In(101) on SiC(110) (zinc blende structure) | ML-r²SCAN+rVV10 (remark: this method failed a lab check) | work of separation 1.8 J/m²
a-Te<sub>0.77</sub>Si<sub>0.18</sub>Ge<sub>0.05</sub> | ML-r²SCAN+D3 (remark: a learned potential made the glass) | estimated gap without tail states 1.1 eV
amorphous Al48Sc32Si20 oxide | ML-r2SCAN meta-GGA (remark: a learned potential made the glass) | formation energy -3.3 eV/atom
Co<sub>2</sub>Fe<sub>5</sub>S<sub>3</sub>Se<sub>14</sub> in Cmc2<sub>1</sub>, #36 | ML-GW (G0W0 from r²SCAN) | estimated band gap 0.7 eV